Machine-learning estimates, not calculations

{"formula": "orthorhombic FeAl₃Si₂(100)/monoclinic Ga₂O₃(100) interface", "xc": "ML-estimated r2SCAN+rVV10", "remark": "this method failed a lab check: work of separation", "W_sep [J m⁻²]": 0.95}
{"formula": "P6/mmm LaZn5(0001) on P6/mmm YGa2(0001)", "xc": "ML-estimated r2SCAN+rVV10", "W_sep [J m⁻²]": 2.57}